Approximate values: calculated results with some random noise added.

Entry for the N_P–S_P complex in cubic GaP (remark: the host may rearrange around N_P–S_P(-1)): approximate DFT-HSE06 transition level above valence band (+1/-1) = about 1.27 eV.
Property: hole barrier from the lower sheet into the upper; system: the 2D heterostructure BiOBr/GeS (remark: this method failed a lab check: barrier for holes); approximate r²SCAN+rVV10 with HSE06 band edges value: 2.4 eV.
Method: approximate DFT-HSE06; property: transition level above valence band (+2/+1); structure: F on O's site next to a vacancy of Y in cubic Y2O3 (Ia-3) (remark: the host may rearrange around F_O–v_Y(+2); the host may rearrange around F_O–v_Y(+1)); value: 0.80 eV.
For a system consisting of the O_N–Si_B complex in BN (F-43m), the approximate DFT-HSE06 binding energy (positive if they attract) (between neutral defects) is 2.32 eV.
With approximate DFT-HSE06, the metastable transition level above valence band (+5/+4) for the Al_Ti–N_O complex in anatase TiO2 is about 0.66 eV.
The approximate DFT-HSE06 number for the metastable transition level below conduction band (+5/+4) of the Be_Ga–P_N complex in wurtzite GaN (remark: Be_Ga–P_N(+5) can rearrange into a lower defect; Be_Ga–P_N(+5) has rearranged away from the named sites; Be_Ga–P_N(+5) may not be converged; Be_Ga–P_N can rearrange into a lower defect) is about 2.63 eV.
